LiAsF6 (R-3, No. 148), substitutional Si impurity at the As site
functional: ML-r2SCAN with HSE06 band edges
remark: further charges may be stable
acceptor level (0/1−) above E_v: 3.9 eV

CaZrGeO5 (P-1, No. 2), substitutional Li impurity at the Ca site
functional: ML-r2SCAN with HSE06 band edges
remark: further charges may be stable
acceptor level (0/1−) above E_v: 1.5 eV

Ca6BN5 (P63/mcm, No. 193), substitutional Si impurity at the N site
functional: ML-r2SCAN with HSE06 band edges
remark: further charges may be stable
acceptor level (0/1−) above E_v: 1.2 eV

AgMg2AlSe4 (I-42m, No. 121), substitutional As impurity at the Se site
functional: ML-r2SCAN+rVV10 with HSE06 band edges
remark: further charges may be stable
acceptor level (0/1−) above E_v: 1.4 eV

BaAg2O2 (I41/amd, No. 141), substitutional K impurity at the Ba site
functional: ML-r2SCAN with HSE06 band edges
remark: further charges may be stable
acceptor level (0/1−) above E_v: 0.2 eV

Rb2Se2 (P-62m), Cl on Se's site
functional: ML-r2SCAN+rVV10 with HSE06 band edges
remark: further charges may be stable
acceptor level (0/1−) above E_v: 0.8 eV

Zn2WO4 (C2/c, No. 15), substitutional Co impurity at the Zn site
functional: ML-r2SCAN with HSE06 band edges
remark: further charges may be stable
acceptor level (0/1−) above E_v: 1.3 eV

In(NO3)3·5H2O (C2/c, No. 15), O interstitial
functional: ML-r2SCAN with HSE06 band edges
remark: further charges may be stable
acceptor level (0/1−) above E_v: 3.2 eV

LiBa2ReN4 (P21/m, No. 11), substitutional O impurity at the N site
functional: ML-r2SCAN with HSE06 band edges
remark: further charges may be stable
acceptor level (0/1−) above E_v: 2.8 eV

garnet-type Ca3In2Si3O12, substitutional N impurity at the O site
functional: ML-HSE06
remark: further charges may be stable
acceptor level (0/1−) above E_v: 2.9 eV

ordered GaSb0.75As0.25 (P-43m, No. 215), substitutional C impurity at the As site
functional: ML-DD-RSH-CAM
remark: further charges may be stable
acceptor level (0/1−) above E_v: 0.0 eV

Nb2InS10 (P21212), Nb vacancy
functional: ML-r2SCAN+rVV10 with HSE06 band edges
remark: further charges may be stable
acceptor level (0/1−) above E_v: 0.7 eV

B2O3 (Cmc21), N on O's site
functional: ML-r2SCAN with HSE06 band edges
remark: further charges may be stable
acceptor level (0/1−) above E_v: 3.2 eV

Nb2Se9 (P-1, No. 2), H at an interstitial site
functional: ML-r2SCAN+rVV10 with HSE06 band edges
remark: further charges may be stable
acceptor level (0/1−) above E_v: 0.6 eV

Bi10Mo3O24 (C2, No. 5), H at an interstitial site
functional: ML-DD-RSH-CAM
remark: further charges may be stable
acceptor level (0/1−) above E_v: 3.9 eV

CH10AlFN2O6P2 (Cmcm, No. 63), substitutional Sc impurity at the Al site
functional: ML-HSE06
remark: further charges may be stable
acceptor level (0/1−) above E_v: 6.7 eV

InAlP2 (I-42d), N on P's site
functional: ML-HSE06
remark: further charges may be stable
acceptor level (0/1−) above E_v: 2.3 eV

ScF3 (P63/m, No. 176), F interstitial
functional: ML-HSE06
remark: further charges may be stable
acceptor level (0/1−) above E_v: 3.1 eV

SrLa2SnO6 (R-3, No. 148), La monovacancy
functional: ML-r2SCAN with HSE06 band edges
remark: further charges may be stable
acceptor level (0/1−) above E_v: 1.2 eV

Au3ScO6 (P-1, No. 2), substitutional N impurity at the O site
functional: ML-r2SCAN with HSE06 band edges
remark: further charges may be stable
acceptor level (0/1−) above E_v: 2.1 eV

Sr2ZnBiP (P21/m, No. 11), substitutional C impurity at the P site
functional: ML-HSE06
remark: further charges may be stable
acceptor level (0/1−) above E_v: 0.1 eV

MgTe2O5 (Pbcn, No. 60), substitutional Cl impurity at the O site
functional: ML-r2SCAN with HSE06 band edges
remark: further charges may be stable
acceptor level (0/1−) above E_v: 2.2 eV

BaSr2AlO4F (I4/mcm, No. 140), substitutional Be impurity at the Al site
functional: ML-HSE06
remark: further charges may be stable
acceptor level (0/1−) above E_v: 1.0 eV

ordered CdTe0.875Se0.125 (F-43m, No. 216), substitutional Mg impurity at the Cd site
functional: ML-HSE06
remark: further charges may be stable
acceptor level (0/1−) above E_v: 2.0 eV